Output of a DFT surrogate for real and hypothetical materials (not first-principles results).

ML-r2SCAN+rVV10 predicts that non-crystalline Ni0.53H0.47 (density 2.627 g/cm³) (remark: a learned potential made the glass) has a formation energy of 0.22 eV/atom.
ML-r2SCAN+rVV10 gives non-crystalline aluminum barium silicon oxynitride (Ba/(Al+Ba+Si) = 0.39, Si/(Al+Ba+Si) = 0.19, N/(N+O) = 0.16) (remark: a learned potential made the glass) a formation energy of -2.89 eV/atom.
ML-r2SCAN+rVV10 predicts that amorphous Zn76N24 oxide (remark: a learned potential made the glass) has a formation energy of -1.52 eV/atom.
ML-r2SCAN+rVV10 gives amorphous Ge43In3As54 (remark: a learned potential made the glass) a formation energy of 0.04 eV/atom.
ML-r2SCAN+rVV10 predicts that non-crystalline barium silicon zirconium oxynitride (Si/(Ba+Si+Zr) = 0.41, Zr/(Ba+Si+Zr) = 0.14, N/(N+O) = 0.46) (remark: a learned potential made the glass) has a formation energy of -2.31 eV/atom.
ML-r2SCAN+rVV10 predicts that non-crystalline Zn0.33Ge0.25Ga0.24P0.18O1.64 (remark: a learned potential made the glass) has a formation energy of -1.95 eV/atom.
ML-r²SCAN gives non-crystalline Ni0.19Li0.14C0.67 (remark: a learned potential made the glass) a formation energy of 0.19 eV/atom.
ML-r2SCAN+rVV10 predicts that non-crystalline Al0.39B0.25Ba0.2Si0.16O1.48 (remark: a learned potential made the glass) has a formation energy of -3.07 eV/atom.
ML-r²SCAN predicts that a-Ni0.52Zr0.14Si0.34 (remark: a learned potential made the glass) has a formation energy of -0.55 eV/atom.
ML-r²SCAN predicts that non-crystalline Cu0.3Pb0.16N0.54 (remark: a learned potential made the glass) has a formation energy of 0.19 eV/atom.
ML-r²SCAN predicts that a-Fe0.63Ni0.3Zr0.07 (remark: a learned potential made the glass) has a formation energy of 0.03 eV/atom.
ML-r2SCAN+rVV10 predicts that non-crystalline Sn0.03Te0.81Se0.16 (remark: a learned potential made the glass) has a formation energy of 0.09 eV/atom.
ML-r2SCAN+rVV10 gives a-W0.83Ag0.05Ge0.12 (remark: a learned potential made the glass) a formation energy of 0.41 eV/atom.
ML-r²SCAN gives amorphous Hf22W26Ga39N13 (remark: a learned potential made the glass) a formation energy of -0.18 eV/atom.
ML-r2SCAN+rVV10 gives non-crystalline Zr0.11Si0.53B0.19N0.17 (density 2.537 g/cm³) (remark: a learned potential made the glass) a formation energy of -0.25 eV/atom.
ML-r2SCAN+rVV10 gives amorphous Al47Ba25Si23Sr5 oxide (remark: a learned potential made the glass) a formation energy of -3.23 eV/atom.
ML-r2SCAN+rVV10 gives amorphous In42Zn31Bi27 oxide (remark: a learned potential made the glass) a formation energy of -1.58 eV/atom.
ML-r²SCAN predicts that a-Hf–Cu–C (14 at.% Hf, 10 at.% Cu and 76 at.% C) (remark: a learned potential made the glass) has a formation energy of 0.12 eV/atom.
ML-r2SCAN+rVV10 gives amorphous Ge46Li31Fe23 oxide (remark: a learned potential made the glass) a formation energy of -1.98 eV/atom.
ML-r2SCAN+rVV10 predicts that non-crystalline W0.69La0.27Ti0.04O2.56 (remark: a learned potential made the glass) has a formation energy of -2.67 eV/atom.
ML-r2SCAN+rVV10 gives non-crystalline B0.56Zn0.22Si0.22O1.5 (remark: a learned potential made the glass) a formation energy of -2.45 eV/atom.
ML-r2SCAN+rVV10 predicts that non-crystalline As0.12Te0.39Se0.49 (remark: a learned potential made the glass) has a formation energy of 0.07 eV/atom.
ML-r2SCAN+rVV10 gives amorphous Ta69Ge22B9 oxide (remark: a learned potential made the glass) a formation energy of -2.72 eV/atom.
ML-r2SCAN+rVV10 gives non-crystalline Ge0.61Al0.31Mg0.08O1.76 (remark: a learned potential made the glass) a formation energy of -2.22 eV/atom.
ML-r2SCAN+rVV10 predicts that non-crystalline Ga0.16Te0.68Se0.16 (remark: a learned potential made the glass) has a formation energy of -0.11 eV/atom.
ML-r2SCAN+rVV10 gives non-crystalline titanium tin oxynitride (Sn/(Ti+Sn) = 0.48, N/(N+O) = 0.4) (remark: a learned potential made the glass) a formation energy of -1.92 eV/atom.
ML-r2SCAN+rVV10 predicts that non-crystalline Hf0.45Si0.33Zr0.16Y0.06O1.97 (remark: a learned potential made the glass) has a formation energy of -3.45 eV/atom.
ML-r²SCAN gives a-Fe0.65Zr0.18Co0.17 (remark: a learned potential made the glass) a formation energy of 0.03 eV/atom.
ML-r2SCAN+rVV10 gives non-crystalline tellurium aluminum indium oxynitride (Al/(Te+Al+In) = 0.32, In/(Te+Al+In) = 0.16, N/(N+O) = 0.5) (remark: a learned potential made the glass) a formation energy of -1.16 eV/atom.
ML-r²SCAN gives a-Fe0.42Co0.3B0.28 (remark: a learned potential made the glass) a formation energy of -0.02 eV/atom.
ML-r2SCAN+rVV10 predicts that non-crystalline Si0.24P0.6N0.16 (density 2.027 g/cm³) (remark: a learned potential made the glass) has a formation energy of -0.06 eV/atom.
ML-r2SCAN+rVV10 gives amorphous In62W38 oxide (remark: a learned potential made the glass) a formation energy of -2.02 eV/atom.